At the ML-DD-r2SCANH level, SrCaMnTe3 [Cmcm] shows an estimated band gap of 2.5 eV.